Formula & Symmetry & Case & Functional & Remark & Result \\
\hline
interface between NbSi3 and ZrO2, with 2 O/nm² at the interface & - & - & ML-r2SCAN meta-GGA & a learned potential made the glass & unrelaxed work of separation 2.7 J/m2 \\
Ba18Sr6Ca2La & No. 9 & - & ML-r2SCAN meta-GGA & - & predicted band gap 0.0 eV \\
Sr8MgZnO10 & No. 146 & - & ML-HSE06 hybrid DFT & - & predicted band gap 4.4 eV \\
AlAs0.4375P0.5625/AlAs0.0625P0.9375 on GaP(110) & - & - & ML-HSE06 + spin-orbit coupling & this method failed a lab check & barrier height for electrons going from AlAs0.4375P0.5625 to AlAs0.0625P0.9375 0.0 eV \\
Ta5Sb4 on GaN(0001) & - & - & ML-r2SCAN meta-GGA & - & interfacial energy σ 1.3 J/m2 \\
cubic MgAl2O4(110) on top of trigonal BaMg2Sb2(0001), coincidence cell 2 & - & - & ML-r2SCAN+rVV10 with HSE06 band edges & - & barrier height for holes going from MgAl2O4 to BaMg2Sb2 -4.2 eV \\
SrSnO3 (strontium tin oxide) & No. 62 & F at the O position & ML-HSE06 hybrid DFT & further charges may be stable & donor level (+1/0) above Ev 3.6 eV \\
La2B35W5C14 & No. 111 & - & ML-r2SCAN meta-GGA & without LO-TO splitting & highest optical phonon frequency at Γ 1253 1/cm \\